Machine-learning estimates for materials that may not exist

We ran ML-r2SCAN+U and HSE06 on potassium hexachlorohafnate (No. 164) and found that its electronic zero-frequency reflectivity R(0) is 0.0646.

When CaCrB<sub>3</sub>O<sub>7</sub> (No. 67) is calculated with ML-hybrid DFT (HSE06), the electronic zero-frequency reflectivity R(0) is 0.087.